Estimates from a network trained on simulations for known or invented materials (not calculations).

With ML-r2SCAN+D3, we obtain for amorphous Te64Sb24As12 (remark: a learned potential made the glass) a formation energy of 0.04 eV/atom.
Calculations on amorphous Mg0.58Si0.42O1.03N0.26 with ML-r²SCAN (remark: a learned potential made the glass) yield a formation energy of -2.52 eV/atom.
Calculations on amorphous Al2O3-Ta2O5-SiO2 (26.1 mol% SiO2 and 20 mol% Ta2O5, balance Al2O3) with ML-r²SCAN (remark: a learned potential made the glass) yield a formation energy of -3.04 eV/atom.
Calculations on amorphous SiO2-MgO (44 mol% MgO, balance SiO2) with ML-r²SCAN (remark: a learned potential made the glass) yield a formation energy of -2.92 eV/atom.
Calculations on amorphous SiO2-Ta2O5-Sc2O3 (17.3 mol% Ta2O5 and 10.9 mol% Sc2O3, balance SiO2) with ML-r²SCAN (remark: a learned potential made the glass) yield a formation energy of -3.03 eV/atom.
With ML-r²SCAN, we obtain for amorphous Al0.54Mg0.29Sr0.17O0.94N0.22 (remark: a learned potential made the glass) a formation energy of -2.65 eV/atom.
With ML-r2SCAN+D3, we obtain for amorphous As50Se36Ge14 (remark: a learned potential made the glass) a formation energy of 0.00 eV/atom.
With ML-r²SCAN, we obtain for amorphous Si40Sc29Al27Ti4 oxynitride with 14% N (remark: a learned potential made the glass) a formation energy of -2.92 eV/atom.